Estimated by a model fitted to DFT

Task: estimate the estimated HSE06 result for the La_Zr-S_O complex in Hf0.5Zr0.5O2 in hafnia's polar orthorhombic form, with Hf and Zr in alternate (001) planes.
Answer: neutral complex dissociation energy 1.36 eV

Task: estimate the ML-estimated HSE06 result for B interstitial in the 0 charge state in orthorhombic Si2N2O.
Answer: long-range migration barrier 0.98 eV